Estimates for ideal, clean interfaces

Fd-3m LuRh2(100) on Fm-3m Cs2PtCl6(100) was studied in surrogate r2SCAN+rVV10 (remark: this method failed a lab check: work of separation), where its work of separation equals 0.6 J/m².

trigonal Ni₂In₃ (101̄0)/hexagonal ZnO (101̄0) was studied in surrogate r2SCAN+rVV10 (remark: this method failed a lab check: work of separation), where its work of separation equals 1.6 J/m².

P4/nmm InBi(001) on I41/amd Mo2N(001) was studied in surrogate r2SCAN+rVV10, where its work of separation equals 1.6 J/m².

hexagonal Er (101̄0)/tetragonal SnO (001) was studied in surrogate r2SCAN+rVV10 (remark: this method failed a lab check: work of separation), where its work of separation equals 1.5 J/m².

Within surrogate r2SCAN+rVV10, monoclinic MoO₂ (010)/orthorhombic Cs₂P₃ (001) (remark: this method failed a lab check: work of separation) is found to have a work of separation of 0.6 J/m².

Within surrogate r2SCAN+rVV10, cubic Co (100)/cubic HfN (100) is found to have a work of separation of 3 J/m².